# Machine-learning estimates for materials that may not exist

When amorphous Si69Y21Mg10 oxynitride with 40% N is calculated with ML-r²SCAN (remark: a learned potential made the glass), the predicted gap with tail states is 3.50 eV. We ran ML-r²SCAN on amorphous silicon magnesium aluminum oxide (Si0.53Mg0.24Al0.23O1.645) (remark: a learned potential made the glass) and found that its predicted gap with tail states is 4.38 eV. When amorphous Si17.5Ta16.8O42.7N23 is calculated with ML-r²SCAN (remark: a learned potential made the glass), the predicted gap with tail states is 2.43 eV. When amorphous silicon yttrium aluminum oxide (Si0.59Y0.24Al0.17O1.795) is calculated with ML-HSE (remark: a learned potential made the glass), the predicted gap with tail states is 5.80 eV.